Machine-learning estimates, not calculations

Pt<sub>2</sub>Si (112) (I4/mmm)/Sb<sub>2</sub>S<sub>3</sub> (100) (Pnma) junction; ML-predicted r²SCAN+rVV10 (remark: this method failed a lab check: work of separation); work of separation 0.9 J m-2
HfSi (110) (Pnma)/NiB (010) (Cmcm) junction; ML-predicted r²SCAN+rVV10; work of separation 2.5 J m-2
Ni<sub>3</sub>Ge (110) (Pm-3m)/Cu<sub>15</sub>Si<sub>4</sub> (110) (I-43d) junction; ML-predicted r²SCAN+rVV10; work of separation 4.4 J m-2
Ti<sub>5</sub>Te<sub>4</sub> (110) (I4/m)/Rh (100) (Fm-3m) junction; ML-predicted r²SCAN+rVV10; work of separation 2.7 J m-2
C2/m TaSb2(001) on Fm-3m CdO(100); ML-predicted r²SCAN+rVV10 (remark: this method failed a lab check: work of separation); work of separation 2.3 J m-2
film of Cu (001) on MnP-type NiSi (111); ML-predicted r²SCAN+rVV10 (remark: this method has passed no lab check, and failed one on pairs that react); work of separation 3.1 J m-2
AcH<sub>2</sub> (110) (Fm-3m)/TiSi<sub>2</sub> (001) (Fddd) junction; ML-predicted r²SCAN+rVV10; work of separation 1.6 J m-2
Ni<sub>2</sub>In<sub>3</sub> (0001) (P-3m1)/MoS<sub>2</sub> (0001) (R3m) junction; ML-predicted r²SCAN+rVV10 (remark: this method failed a lab check: work of separation); work of separation 0.5 J m-2
Pnma ZrGe(001) on P-3m1 MgAl2C2(0001); ML-predicted r²SCAN+rVV10 (remark: this method failed a lab check: work of separation); work of separation 1.4 J m-2
NbAs (001) (I4<sub>1</sub>md)/NbSe<sub>3</sub> (001) (P2<sub>1</sub>/m) junction; ML-predicted r²SCAN+rVV10; work of separation 3.5 J m-2
Pm-3m ErMg(100) on I4/mcm Hf2Ge(112); ML-predicted r²SCAN+rVV10; work of separation 2.8 J m-2
NbN (100) (Fm-3m)/GeO<sub>2</sub> (101) (P4<sub>2</sub>/mnm) junction; ML-predicted r²SCAN+rVV10 (remark: this method failed a lab check: work of separation); work of separation 2.5 J m-2